crystal & space group & functional & result \\
\hline
ZnTiTa2O8 & P2 & ML-r²SCAN & electronic permittivity 5.3 \\
zinc zirconium oxide ZnZrO₃ & R3m & ML-r²SCAN & electronic permittivity 4.4 \\
ZrMn₃CuMo₆F₄₂ & P1̄ & ML-HSE06 & electronic permittivity 2.4 \\
magnesium iridium aluminum oxide Mg₈Ir₁₅AlO₃₂ & R3̄m & ML-PBE0 & electronic permittivity 5.0 \\
POBr & P2₁2₁2₁ & ML-HSE06 & electronic permittivity 3.4 \\
TiO(CO3) & P2/m & ML-HSE06 & electronic permittivity 3.8 \\
GeSiTe₃ & C2/m & ML-HSE06 & electronic permittivity 10 \\
zinc cobalt oxide Zn₅Co₂O₈ & Cm & ML-r2SCAN+U and HSE06 & electronic permittivity 4.5 \\
KMgAs & P4/nmm & ML-r2SCAN and r2SCAN+rVV10 & electronic permittivity 5.9 \\
SrTmMnNbO6 & P21 & ML-HSE06, on the structure from r2SCAN & electronic permittivity 4.4 \\
BaNiSiO4 & P63 & ML-HSE06 & electronic permittivity 3.0 \\
Cs₃Fe₃H₂Br₅F₉ & P2₁2₁2₁ & ML-HSE06 & electronic permittivity 2.7 \\
calcium titanium oxide CaTiO₃ & Pm3̄m & ML-HSE06 & electronic permittivity 5.1 \\
aluminum niobium oxide AlNb₃O₆ & P6₃22 & ML-r²SCAN & electronic permittivity by r2SCAN 9 \\
Ag₄MgSi₂S₇ & Cc & ML-r²SCAN & electronic permittivity 5.6 \\
strontium zinc rhodium oxide Sr₂ZnRhO₆ & P1̄ & ML-r2SCAN+U and HSE06 & electronic permittivity 7.6 \\